Machine-learning estimates for known or invented materials (not simulated directly):

- Ge0.75Hf0.13Sb0.12 glass: ML-r2SCAN+rVV10 (remark: a learned potential made the glass) mean bond distance 2.62 Å